Calculated results with some random noise added

diamond, As substituting for C paired with Mg at a C site
functional: approximate HSE06
pair binding energy at total charge +1: 2.47 eV

silicon, Bi_Si-Si_i complex
functional: approximate HSE06
pair binding energy at total charge +3: -0.9 eV

alpha-quartz SiO2 (P3221), complex of S at a site normally held by O and the Si vacancy at nearest-neighbour separation
functional: approximate HSE06
remark: S_O–v_Si(-4) may not be converged
thermodynamic charge transition level (-2/-4) from the valence band: 6.93 eV

HfZrO4 (Pc), nearest-neighbour configuration of O at an interstitial site and the H interstitial, an ordered alloy
functional: approximate HSE06
reaction energy gain for H_i(+1) + O_i(-2) → H_i–O_i(-1): 1.07 eV

baddeleyite (ZrO2), nearest-neighbor pair of a F_i interstitial and F substituting for O
functional: approximate HSE06
remark: F_O–F_i can rearrange into a lower defect; F_i can rearrange into a lower defect
pair binding energy at total charge 0: 0.49 eV

zinc-blende GaAs (F-43m), B_Ga-In_Ga pair
functional: approximate HSE06
neutral complex dissociation energy: 0.12 eV

anatase (TiO2), complex of a single Nb atom replacing Ti and one F atom in place of a host O atom at nearest-neighbour separation
functional: approximate HSE06
binding energy (Fermi level at the conduction band's bottom): -0.1 eV

quartz-type GeO2, complex of Al on the Ge site and a F atom occupying an O site
functional: approximate HSE06
charge transition level (+1/0) below the conduction band minimum: 5.38 eV

wurtzite GaN, nearest-neighbor pair of a missing gallium atom and calcium in place of one gallium atom
functional: approximate HSE06
remark: Ca_Ga–v_Ga(+1) can rearrange into a lower defect; the host may rearrange around Ca_Ga–v_Ga(+1); the host may rearrange around Ca_Ga–v_Ga(0); Ca_Ga–v_Ga can rearrange into a lower defect
transition level above valence band (+1/0): 0.58 eV

InGaZnO4 (P2/m), Sn migration by the interstitial mechanism, ordered crystalline, charge +2
functional: approximate HSE06
remark: r2SCAN's barrier changed by -0.48 eV from the smaller supercell to the larger, so it may not be converged in the cell's size; In r2SCAN a form with the displaced host atom further from the guest, or the host further rearranged, lies up to 0.3 eV below the lowest compact form
migration barrier (along [0 1 0]): 2.04 eV

litharge-type SnO, Cr_i carrying total charge +1, unpaired electrons: 3
functional: approximate r2SCAN
remark: If the spin changes on the way, to 5 unpaired electrons, the barrier in r2SCAN could be as low as 1.24 eV; If the spin changes on the way, to 5 unpaired electrons, the barrier in HSE06 could be as low as 1.06 eV
long-range migration barrier (within the (0 0 1) plane): 2.22 eV

beta-Ga2O3 (C2/m), F_O-Li_Ga pair
functional: approximate HSE06
binding energy with the Fermi level at mid-gap: 1.56 eV